We used a machine-learned model to estimate what the named method would give for every value below; these are not calculations or measurements. Some random noise has been added.

The ML-estimated r2SCAN result for the segregation energy (energy change on moving the dopant from inside the semiconductor to its most stable interface site) of the Ru_i defect at the boundary between Si(110) and a film of ScNi2Ga (remark: an idealized interface) is about -2.9 eV.
Estimated interstitial trapping energy (energy before capture minus energy after, neutral charge states throughout) for interstitial Zn attached to the vacancy-dopant cluster Ga2V in Ge (ML-estimated HSE06): 4.0 eV.
We report the ML-estimated r2SCAN interfacial segregation energy for Mg at a site normally held by Si at the interface between amorphous Ta0.8Zr0.2O2.4 and SiGe3(001) (remark: an idealized interface; a learned potential made the glass) as -1.62 eV.
Turning to the first-neighbour pair formed by one Ti atom adsorbed on the sheet and substitutional N on the Mo site in monolayer MoTe2, the ML-estimated HSE06 pair binding energy (neutral charge states, negative if unbound) amounts to 3.7 eV.
For a single Ga atom replacing Si at the interface of Si(111) with an overlayer of CuZn (relaxed from COD 9008814) (remark: an idealized interface), the best-site segregation energy expected from ML-estimated r2SCAN is -1.05 eV.
In this work, the binding energy (cost of moving the two defects far apart, all species neutral) for Cl occupying one N site and the Ni interstitial in adjacent positions in the GaN lattice at the ML-estimated HSE06 level is 1.45 eV.
